| Compound | Symmetry | System | Method | VBM depth below vacuum [eV] |
|---|---|---|---|---|
| potassium lithium titanium sulfide K<sub>2</sub>Li<sub>2</sub>TiS<sub>4</sub> | P4<sub>2</sub>/mcm | (101) surface plane, from the bulk band edges | ML-r²SCAN | 5.0 |
| Si2(HPO3)3·H2O | C2/c | (11-2) surface, from the bulk band edges | ML-r²SCAN | 8.1 |
| Mn<sub>2</sub>ZnGeO<sub>6</sub>(01-12) slab | R3 | from the bulk band edges | ML-r2SCAN+U | 5.6 |
| Sc2Mo3O12 | Pbcn | (100) surface, from the bulk band edges | ML-r²SCAN | 8.7 |
| Ca<sub>2</sub>Po<sub>7</sub>O<sub>16</sub>(11-23) slab | R-3 | from the bulk band edges | ML-r²SCAN | 5.6 |
| CeHgV2O8 | I-4m2 | (001) surface, from the bulk band edges | ML-HSE06 | 8.5 |
| magnesium tungsten oxide MgW<sub>2</sub>O<sub>7</sub> | P2<sub>1</sub>/c | (100) surface plane, from the bulk band edges | ML-HSE06 | 9.8 |
| thallium barium calcium telluride Tl<sub>8</sub>BaCaTe<sub>6</sub> | I4/m | (130) surface plane, from the bulk band edges | ML-HSE06 | 4.1 |
| La2WO6 | P42/mnm | (001) surface, from the bulk band edges | ML-HSE06 | 5.3 |
| Sr4PtO6 | R-3c | (01-12) surface, from the bulk band edges | ML-r²SCAN | 2.1 |
| GaRbPH(0001) slab | P3m1 | from the bulk band edges | ML-HSE06 | 2.4 |
| nickel hafnium gadolinium oxide NiHfGd<sub>2</sub>O<sub>6</sub> | P2<sub>1</sub>/c | (010) surface plane, from the bulk band edges | ML-HSE06 | 6.9 |
| rhodium vanadate(112) slab | Cmcm | from the bulk band edges | ML-HSE06 | 7.8 |
| CdZnTeSe(11-20) slab | R3m | from the bulk band edges | ML-HSE06 | 5.6 |
| magnesium chromite(110) slab | I4<sub>1</sub>/amd | from the bulk band edges | ML-HSE06 | 6.4 |
| ordered In<sub>0.25</sub>Ga<sub>1.75</sub>Se<sub>5</sub>(110) slab | Cm | from the bulk band edges | ML-r²SCAN | 5.5 |
| Mn<sub>3</sub>Ba<sub>5</sub>O<sub>12</sub>Cl apatite(0001) slab | - | from the bulk band edges | ML-HSE06 | 5.5 |
| potassium protactinium bromide K<sub>3</sub>PaBr<sub>6</sub> | P2<sub>1</sub>/c | (011) surface plane, from the bulk band edges | ML-HSE06 | 3.8 |
| C12H13NO5 | P-1 | (001) surface, from the bulk band edges | ML-HSE06 | 6.1 |
| Ni(NO<sub>3</sub>)<sub>2</sub>·6H<sub>2</sub>O(001) slab | P-1 | from the bulk band edges | ML-r2SCAN+U | 7.0 |
| thorium arsenide Th<sub>3</sub>As<sub>4</sub> | R-3m | (0001) surface plane, from the bulk band edges | ML-r2SCAN+rVV10 | 5.1 |
| magnesium tantalate(201) slab | Pnma | from the bulk band edges | ML-HSE06 | 8.6 |
| (11-2)-oriented UMg2Tl3Se6 surface | #12 | from the bulk band edges | ML-HSE06 | 5.3 |
| Y2MoO6 | I41/acd | (112) surface, from the bulk band edges | ML-r²SCAN | 6.4 |
| Sr<sub>3</sub>KSbO<sub>6</sub>(11-20) slab | R-3c | from the bulk band edges | ML-r²SCAN | 3.8 |
| Al3Bi15B2O30 | Cmc21 | (100) surface, from the bulk band edges | ML-HSE06 | 6.1 |
| LiMgPaS4 | Imma | (103) surface, from the bulk band edges | ML-r²SCAN | 6.3 |
| MgAg2SiSe4 | I222 | (001) surface, from the bulk band edges | ML-HSE06 | 5.4 |
| yttrium zinc oxide Y<sub>2</sub>ZnO<sub>4</sub> | C2/m | (311) surface plane, from the bulk band edges | ML-r²SCAN | 5.7 |
| Ga<sub>2</sub>ZnGeN<sub>4</sub>(110) slab | I-42m | from the bulk band edges | ML-HSE06 | 6.6 |
| hydrazoic acid(001) slab | Cc | from the bulk band edges | ML-r²SCAN | 7.3 |
| magnesium cobalt sulfide(111) slab | Fd-3m | from the bulk band edges | ML-HSE06 | 5.0 |